ML-r2SCAN+rVV10 gives Ge3Ti3O10Se2 (P21/c) a formation energy of -2.27 eV per atom.
ML-r2SCAN meta-GGA gives TaTi2 (P-3m1) a formation energy of 0.08 eV per atom.
ML-r2SCAN meta-GGA gives Ba8MgB3Fe4O24 (Pm-3m) a formation energy of -2.44 eV per atom.
ML-r2SCAN meta-GGA predicts that Sm4Re2O11 (Cc) has a formation energy of -2.96 eV per atom.
ML-r2SCAN meta-GGA gives SrPr(PO4)F2 (Cc) a formation energy of -3.51 eV per atom.
ML-HSE06 hybrid DFT predicts that KBaAgO3 (P21) has a formation energy of -1.31 eV per atom.
ML-r2SCAN meta-GGA gives Ba14Sc7Ta8BiO46 (P21/c) a formation energy of -3.41 eV per atom.
ML-r2SCAN+U predicts that ordered GaMo0.5W0.5O4 (Pnnm) has a formation energy of -2.12 eV per atom.
ML-r2SCAN+U+rVV10 predicts that InTiBr3 (P1) has a formation energy of -1.14 eV per atom.
ML-r2SCANh gives K3InV2O8 (P-3m1) a formation energy of -2.40 eV per atom.
ML-r2SCAN meta-GGA predicts that Lu4ZnCuSn6Pd8 (I4mm) has a formation energy of -0.72 eV per atom.
ML-HSEsol gives Mg7Be15Bi2Te24 (P1) a formation energy of -0.54 eV per atom.
ML-r2SCAN meta-GGA predicts that K3PrV2O8 (P-4) has a formation energy of -2.77 eV per atom.
ML-r2SCAN meta-GGA predicts that Na2C3O2 (C2/c) has a formation energy of -0.92 eV per atom.
ML-r2SCAN meta-GGA predicts that Sc5CoAu2 (Pbam) has a formation energy of -0.52 eV per atom.
ML-r2SCAN+U predicts that Cr4Si4Se3O9 (C2/c) has a formation energy of -2.16 eV per atom.